Estimates from a network trained on simulations for known or invented materials:

According to ML-r²SCAN+rVV10, amorphous Hf67Nb33 oxide (remark: a learned potential made the glass) has a gravimetric density of 7.66 g/cm^3.

At the ML-r²SCAN level, the interface between AgSb and a-Al2O3 (remark: a learned potential made the glass) shows a work of adhesion W_ad for rigid separation of 0.27 J/m².

According to ML-r²SCAN, cubic SrTi4Sb12 (Im-3, no. 204) has a B_0 of 66 GPa.

According to ML-r²SCAN+rVV10, Fm-3m Ag(111) on I41/a BaWO4(101), fit 3 (remark: this method failed a lab check) has a W_sep of 0.40 J/m².

At the ML-r²SCAN level, monoclinic In2CuGe3S4O22 (Cc, no. 9) shows an estimated band-gap energy of 1.33 eV.

According to ML-r²SCAN+U, triclinic Ca2Cr(PN4)2·2H2O (P-1, no. 2) has an effective mass (holes) of 12.9 m_0.

According to ML-r²SCAN, Ga27Zr21Se52 glass (at.%) (remark: a learned potential made the glass) has a total dielectric constant (electronic + ionic) of 18.5.

At the ML-r²SCAN+rVV10 level, NiCl2O8 (2L) (remark: this method failed a lab check) shows a work of separation W_sep of 0.186 J/m².

According to ML-r²SCAN, Sc2O3–La2O3–SiO2 glass (66.4 mol% Sc2O3, 15.5 mol% La2O3, 18.2 mol% SiO2) (remark: a learned potential made the glass) has an estimated E_gap (incl. tail states) of 4.09 eV.

At the ML-r²SCAN level, rhombohedral Sm2Rh3Pt (R-3m, no. 166) shows a B_0 of 164 GPa.

According to ML-r²SCAN+rVV10, monoclinic Sc2TaI4Cl2 (C2/m, no. 12) has an effective mass of electrons of 2.42 m_0.

According to ML-r²SCAN, Al3Ca on amorphous Al2O3 (remark: a learned potential made the glass) has a work of adhesion W_ad for rigid separation of 1.65 J/m².

At the ML-r²SCAN level, orthorhombic Pt31MoS32 (010) (Imm2, no. 44) shows an ionisation energy of 5.60 eV.

At the ML-r²SCAN+rVV10 on a learned potential's paths level, Sr vacancy hopping in monoclinic SrIn2P2 (P21/m, no. 11) (ion charge: 2, path: the easiest) shows a migration energy ΔE_m of 1.31 eV.

At the ML-r²SCAN, over all directions level, monoclinic Ba3P2Ru2S10 (C2/c, no. 15) shows an effective mass of electrons of 2.70 m_0.

At the ML-r²SCAN+rVV10 level, As41Sb59 glass (at.%) (remark: a learned potential made the glass) shows a gravimetric density of 5.84 g/cm^3.

At the ML-r²SCAN level, rhombohedral Hf2RhO (R-3m, no. 166) shows an estimated band-gap energy of 0.00 eV.

At the ML-r²SCAN level, trigonal Sr6Re2SiO20 (P-31m, no. 162) shows an estimated band-gap energy of 1.66 eV.

According to ML-r²SCAN+rVV10 with HSE06 band edges, Se substituting for S in hexagonal Rb2S2 (P-62m, no. 189) (at the defect's most favorable μ limit) (remark: further charges may be stable) has a formation energy for E_F in the middle of the band gap of 0.14 eV.

At the ML-r²SCAN+rVV10 level, orthorhombic Cs2CoPt2Se4 (Fmmm, no. 69) shows a B_0 of 27.5 GPa.

According to ML-HSE06, rhombohedral Sr3PbO4 (R3m, no. 160) has an estimated band-gap energy of 2.94 eV.

At the ML-r²SCAN level, triclinic Bi7AlTi16O44 (001) (P1, no. 1) shows a surface energy of 0.80 J/m².

According to ML-r²SCAN, Pt3Mg on amorphous HfO2 with 4.5 O/nm² between them (remark: a learned potential made the glass) has a work of adhesion W_ad for rigid separation of 3.27 J/m².

According to ML-rev-vdW-DF2, monoclinic Tl2BaTiS5 (P21, no. 4) has a formation energy per atom of -1.10 eV atom⁻¹.